| Compound | Symmetry | System | Functional | Remark | Acceptor level (0/−1) above E$_{v}$ [eV] |
|---|---|---|---|---|---|
| Ba$_{6}$HfNb$_{5}$Fe$_{3}$O$_{25}$ | Fm$\bar{3}$m, No. 225 | N substituting for O | ML-r2SCAN with HSE06 band edges | further charges may be stable | 1.38 |